These notes report only estimates from a machine-learned model of what the named methods would give, not calculations or measurements. Some random noise has been added.

The ML-predicted r2SCAN prediction for the bulk-to-interface transfer energy (dopant energy at the best interface site minus that in the semiconductor) of the Al_i defect at the boundary between Si(111) and a film of YGa (remark: an idealized interface) is -3.1 eV.
Using ML-predicted r2SCAN+rVV10, we find that the work of separation (relaxed, with the impurity staying on whichever surface gives the lower energy) for the Cr(110)/Ta-ended tungsten carbide-type TaN(0001) interface after the addition of 0.46 ML of Zr (remark: this method has passed no lab check, and failed one on pairs that react) is 2.90 J/m².
ML-predicted r2SCAN predicts the segregation energy for Ti at an interstitial site at the plane of contact between Ga and Ge(001) (remark: an idealized interface) to be -2.2 eV.
Note on the TiAl(101)-on-TaN-ended ε-Fe2N-type Ta2N(11-21) interface carrying 1.1e15 H atoms per square centimetre (remark: not checked against measurements): relaxed separation energy per unit area with ML-predicted r2SCAN is 2.3 J/m².
For an interstitial Hf atom placed at the Yb3Si5-on-SiGe(001) interface (remark: an idealized interface), the dopant segregation energy expected from ML-predicted r2SCAN is -1.46 eV.
ML-predicted HSE06 puts the binding energy (cost of moving the two defects far apart, all species neutral) for Ti at a site normally held by Zn in the first coordination shell of the Zr_Zn substitutional defect in ZnS (F-43m) at 0.7 eV.
For a layer of Au(001) on a substrate of CuAl2-type Ni2B(112) with 2.4 atoms of Zr per square nanometre sandwiched between them (remark: not checked against measurements), we find the ML-predicted r2SCAN impurity-modified work of separation to be 2.53 J/m2.
Modelling Hf (hcp) on Si(001) with Sb at a site normally held by Si at the interface (remark: an idealized interface) with ML-predicted r2SCAN, one finds that the interface segregation energy (lowest-energy interface site minus semiconductor bulk site) is -0.7 eV.
In the ML-predicted HSE06 description of one Ni atom adsorbed on the sheet next to a single Zr atom replacing W in monolayer WS2, the binding energy (cost of moving the two defects far apart, all species neutral) is 2.18 eV.
The table lists the ML-predicted HSE06 capture energy (drop in energy on adding one neutral interstitial to the neutral cluster) for a single Na interstitial added to a vacancy decorated with two C on adjacent substitutional sites in silicon as 3.99 eV.
According to ML-predicted HSE06, the complex binding energy (sum of the two neutral formation energies minus that of the neutral pair) for Zn at a site normally held by Ge and substitutional Se in adjacent positions in the Ge lattice equals 1.85 eV.
The table lists the ML-predicted HSE06 binding energy (cost of moving the two defects far apart, all species neutral) for a defect pair in HfZrO4 (Pc) with a single Pd interstitial next to an extra Mn atom between lattice sites as 1.2 eV.
